Machine-learning estimates, not calculations

| crystal | theory | remark | interfacial work of separation [J/m²] |
|---|---|---|---|
| ScB12 (100)/BaTiF6 (10-10) stack | ML-r2SCAN+rVV10 | this method failed a lab check: work of separation | 0.7 |
| Ta (100)/Na2O (110) stack | ML-r2SCAN+rVV10 | this method failed a lab check: work of separation | 2.1 |
| ThO2 (111)/TlBiS2 (0001) stack | ML-r2SCAN+rVV10 | - | 0.3 |
| Mo (110)/Nb4AlC3 (0001) stack | ML-r2SCAN+rVV10 | - | 5 |
| CuAu3 (100)/CuAl (10-1) stack | ML-r2SCAN+rVV10 | - | 3.1 |
| Hf3Si2 (110)/V3Sb (110) stack | ML-r2SCAN+rVV10 | - | 5.1 |
| YSi (111)/Cu3TaS4 (110) stack | ML-r2SCAN+rVV10 | this method failed a lab check: work of separation | 1.3 |
| I41/amd Sn(110) on Pnma Ca2Si(001) | ML-r2SCAN+rVV10 | this method failed a lab check: work of separation | 1.5 |